Rough figures, taken from calculations and perturbed at random

formula; space group; system; method; result
HfZrO4; Pc; first-neighbour pair formed by the Al-on-Hf substitution and one W atom in place of a host Hf atom, an ordered alloy; approximate HSE06; energy of the 0/-1 transition below the conduction band bottom 1.57 eV
monoclinic hafnium oxide; -; interstitial vanadium diffusion, charge state +2, unpaired electrons: 3; approximate r²SCAN; migration energy (Em) parallel to [1 0 1] 2.53 eV